According to an ML model of the study of adsorption in HSE06 (starting from r2SCAN+rVV10's structures), the Ba3Ru2O9 (0001) surface in R-3c has a CO adsorption energy (HSE06) of -0.22 eV.
At the ML-r²SCAN level, the Li4In3GaPd4 (0001) surface in P-6m2 shows an Ead of N using r²SCAN of 0.43 eV.
According to an ML model of the study of adsorption in HSE06 (starting from r2SCAN's structures), the Ra2N (0001) surface in P-3m1 has a DFT-HSE06 adsorption energy of atomic oxygen of -1.64 eV.
At the ML-r²SCAN level, the Ti2Cu2Si (001) surface in Immm shows an E_ads of NH3 (r2SCAN) of -1.07 eV.
At the ML-r²SCAN level, the (112) surface of Sc2HfSn in I4/mmm shows an E_ads of OH (r2SCAN) of -2.77 eV.
According to an ML model of the study of adsorption in HSE06+D4 (starting from r2SCAN's structures), the Ti5C3Se2 (12-32) surface in R-3m has an energy of adsorption of HCOO from the D4-corrected HSE06 hybrid functional of -2.89 eV.
According to an ML model of the study of adsorption in HSE06+D4 (starting from r2SCAN's structures), the Zr3Nb2N6 (103) surface in I4/mmm has an energy of adsorption of hydrogen from D4-corrected HSE06 of -1.01 eV.
According to an ML model of the study of adsorption in HSE06+D4 (starting from r2SCAN's structures), the (010) surface of MnCu3O4 in Cm has an energy of adsorption of CO from the D4-corrected HSE06 hybrid functional of -0.94 eV.
At the ML-RPBE level, the (10-10) surface of SrPtPb in P-62m shows a DFT (RPBE) adsorption energy for S* of -1.63 eV.
At the ML model of the study of adsorption in HSE06+D4 (starting from r2SCAN's structures) level, the Ti2Cu (001) surface in I4/mmm shows an energy of adsorption of hydrogen from D4-corrected HSE06 of -1.06 eV.
At the ML-RPBE level, the Ca4Cd3Pb (111) surface in Im-3m shows a DFT (RPBE) adsorption energy for O* of -1.58 eV.
At the ML-RPBE level, the Pd9Si2 (201) surface in Pnma shows a DFT (RPBE) adsorption energy for O* of 0.73 eV.
According to ML-RPBE, the (101) surface of Pd2PtSi3 in Pnma has a DFT (RPBE) adsorption energy for H* of -0.47 eV.
At the ML-RPBE level, the (210) surface of WRhSi in Pnma shows a RPBE adsorption energy of CO of -1.66 eV.
At the ML model of the study of adsorption in HSE06+D4 (starting from r2SCAN's structures) level, the NiPt3O6 (021) surface in Cmmm shows an energy of adsorption of hydrogen from D4-corrected HSE06 of -1.41 eV.
At the ML model of the study of adsorption in HSE06+D4 (starting from r2SCAN's structures) level, the GaNi2ZnAl4 (103) surface in Immm shows an energy of adsorption of chlorine from D4-corrected HSE06 of -1.65 eV.